Surrogate-model predictions

* hexagonal NbN(10-10)/TiPtGe(100) interface: estimated r2SCAN+rVV10 (remark: this method failed a lab check: work of separation) work of separation 2.26 J/m²
* Pm-3m SrMg(100) on Fm-3m ZrN(100): estimated r2SCAN+rVV10 work of separation 1.54 J/m²